Neural-network predictions for real and hypothetical materials:

[ML-HSE06] MoP3C8N8H20F24 (No. 1): predicted band gap Eg = 2.8 eV
[ML-r²SCAN+rVV10] Zr3TiO (Pm-3m), (110) surface: surface energy γ = 2.2 J/m2
[ML-r²SCAN+rVV10] Bi2F12Mg (No. 2): valence-band hole effective mass = 22 mₑ
[ML-r²SCAN+rVV10 with HSE06 band edges] single-layer TiS3 on a Co (0001) electrode (remark: this method failed a lab check): n-type Schottky barrier = 0.1 eV
[ML-r²SCAN] Ba2Cu(AsO4)2 (P-1), at 300 K: isotopically pure κph = 2.5 W/mK
[an ML model of a dielectric-dependent hybrid + SOC] interface of PbTiO3 with K0.5Na0.5TaO3, pseudomorphic on Ba0.5Sr0.5TiO3(001) (remark: this method failed a lab check): conduction band offset of the second layer with respect to the first layer = 0.3 eV
[ML-r²SCAN] Cu5Ir3Ru6Zr6 (No. 157), (0001) face: electron work function = 4.4 eV
[ML-r²SCAN+rVV10] single-layer SnS on a Ga (010) electrode: work per unit area to rigidly separate the interface = 1.0 J/m2